a-TeO<sub>2</sub>-GeO<sub>2</sub> (38 mol% GeO<sub>2</sub>, balance TeO<sub>2</sub>) was studied in ML-r2SCAN+rVV10 (remark: a learned potential made the glass), where its Young's modulus equals 50 GPa.
the ZrC(100)–single-layer Bi<sub>2</sub>Te<sub>3</sub> interface was studied in ML-r2SCAN+rVV10 with HSE06 band edges (remark: this method failed a lab check), where its electron barrier equals -0.8 eV.
In<sub>3</sub>CoO<sub>6</sub> [Cmc2<sub>1</sub>, orthorhombic] (temperature: 300 K) was studied in ML-r2SCAN+U, where its isotopically pure lattice thermal conductivity equals 4 W/(m K).
a-In<sub>0.78</sub>Ga<sub>0.17</sub>Zn<sub>0.05</sub>O<sub>1.475</sub> was studied in ML-r2SCAN (remark: a learned potential made the glass), where its static dielectric constant equals 15.
Within ML-r2SCAN, the (111) surface of TiBa3 [Pm-3m] is found to have an adsorption energy of NH3 by r2SCAN of -0.7 eV.
Sc<sub>7</sub>Ga<sub>39</sub>GeC<sub>6</sub> [Amm2, orthorhombic] was studied in ML-r2SCAN, where its shear modulus equals 43 GPa.
Within ML-r2SCAN, Ta5Si3 on InGaP2(110) is found to have an interface energy of 1.2 J/m².
La<sub>2</sub>Pm<sub>2</sub>Mn<sub>2</sub>Si<sub>2</sub>Ge [P1, triclinic] was studied in ML-r2SCAN, where its formation energy equals -0.7 eV/atom.
Within ML-HSE06, the Ag<sub>2</sub>MgMnO<sub>4</sub> (10-2) surface [P2/m, monoclinic] (from the bulk band edges) is found to have an ionization energy of 5.8 eV.
Within ML-r2SCAN+rVV10 with HSE06 band edges, the interface between Zr(0001) and orthorhombic perovskite-structured SrHfO<sub>3</sub>(001) is found to have an electron barrier of 1.0 eV.
Within ML-HSE06 + spin-orbit coupling, In0.5Al0.125Ga0.375As/Zn0.9375Cd0.0625Te on InAs(110) (remark: this method failed a lab check) is found to have a hole barrier from the first layer into the second of 0.2 eV.
Within ML-r2SCAN+rVV10 with HSE06 band edges, the Ag(100)/Cu<sub>3</sub>PSe<sub>4</sub>(110) contact (remark: this method failed a lab check) is found to have an electron barrier of 0.5 eV.
Al<sub>3</sub>Cr<sub>3</sub>Cu<sub>3</sub>Te<sub>13</sub> [P-3, trigonal] was studied in ML-r2SCAN, where its formation energy equals -0.4 eV/atom.
Within ML-r2SCAN, Ba2InRuO6 [P21/c] is found to have a shear modulus of 70 GPa.
A substitutional P impurity at the Cr site (P<sub>Cr</sub>) in Cr<sub>2</sub>Mo<sub>3</sub>O<sub>12</sub> [C2/c, monoclinic] (at the chemical potential limit most favorable to the defect) was studied in ML-r2SCAN with HSE06 band edges (remark: further charges may be stable), where its formation energy with Fermi level in mid gap equals 1.0 eV.
Within ML-r2SCAN, Ti<sub>2</sub>CP [P6<sub>3</sub>/mmc, hexagonal] is found to have a shear modulus of 125 GPa.
a-Si<sub>0.59</sub>Al<sub>0.15</sub>Sc<sub>0.14</sub>La<sub>0.12</sub>O<sub>1.07</sub>N<sub>0.48</sub> was studied in ML-r2SCAN (remark: a learned potential made the glass), where its formation energy equals -2.5 eV/atom.
the LuS(100)/TiCoSb(110) contact was studied in ML-r2SCAN+rVV10 with HSE06 band edges (remark: this method failed a lab check), where its electron barrier equals 0.8 eV.
Within ML-r2SCAN+rVV10, Pm-3m SrZrO3(110) on P42/mnm PtF2(110), fit 3 (remark: this method failed a lab check) is found to have a work of separation of 1.9 J/m².
a-In<sub>2</sub>O<sub>3</sub>-SiO<sub>2</sub>-HfO<sub>2</sub> (30.7 mol% In<sub>2</sub>O<sub>3</sub> and 22.2 mol% HfO<sub>2</sub>, balance SiO<sub>2</sub>) was studied in ML-r2SCAN+rVV10 (remark: a learned potential made the glass), where its formation energy equals -2.6 eV/atom.
the SrTl(111)/Si<sub>2</sub>N<sub>2</sub>O(100) contact was studied in ML-r2SCAN+rVV10 with HSE06 band edges (remark: this method failed a lab check), where its electron barrier equals 3.1 eV.
Rb2Li14Sn3O14 [Immm] was studied in ML-r2SCAN, where its hole mass equals 4 m_e.
Within ML-r2SCAN+rVV10, Ni<sub>5</sub>H<sub>12</sub>C<sub>10</sub>O<sub>7</sub> [P-1, triclinic] is found to have a formation energy of -0.5 eV/atom.
the CuNi<sub>5</sub> (21-2) surface [P2/m, monoclinic] was studied in ML-r2SCAN, where its adsorption energy of CO by r2SCAN equals -1.9 eV.
Within ML-r2SCAN, the Ni<sub>2</sub>B/CdTe(110) contact is found to have an interface energy of 1.4 J/m².
Cs3Pb2PaSe6 [C2/m] was studied in ML-r2SCAN+rVV10, where its formation energy equals -1.3 eV/atom.
Within ML-HSE06, Ba<sub>2</sub>Cd<sub>2</sub>Sb<sub>2</sub>O [C2/m, monoclinic] is found to have an electronic permittivity of 9.
A dilute Al dopant in Ca [P6<sub>3</sub>/mmc, hexagonal] was studied in ML-r2SCAN, where its heat of solution from its element equals -0.2 eV.
a crystalline NiW gate electrode on a-HfSiO<sub>4</sub>, interfacial oxygen 2 nm⁻² was studied in ML-r2SCAN (remark: a learned potential made the glass; this method failed a lab check), where its effective work function equals 4.6 eV.
the SrTiO<sub>3</sub>(110)/BeS(110) heterointerface was studied in ML-r2SCAN+rVV10 with HSE06 band edges, where its valence offset (film less substrate) equals -1.8 eV.
Within ML-r2SCAN+rVV10 with HSE06 band edges, monolayer TiS3 on IrO2(110) (remark: this method failed a lab check) is found to have an electron barrier of 0.1 eV.
an IrAl gate electrode on a-Al<sub>2</sub>O<sub>3</sub> was studied in ML-r2SCAN (remark: a learned potential made the glass; this method failed a lab check), where its effective work function equals 4.2 eV.